Machine-learning estimates, not calculations

ML-predicted DFT (r2SCAN) predicts that diffusion of the Be_Hf-Va_Hf complex in monoclinic HfO2 (P21/c) (6- charge state) has a migration barrier of 1.92 eV.